Estimates, from a fitted model

For each compound: ML-estimated room-temperature resistivity [μΩ-cm]; ML-estimated enthalpy of formation [eV/atom]
P4/mbm Tb₂CdGe₂: 64 -0.79
Cs₄Si₂₃: 111 -0.08
EuMnSb: 354 -0.79
KSn₂As₂: 190 -0.35
R3̄m Pt₃C₄: 66 0.31
La₃CPb: 98 -0.60
F4̄3m Sn₄W₁₇: 47.4 0.17
Pnma MoCoSi: 144 -0.47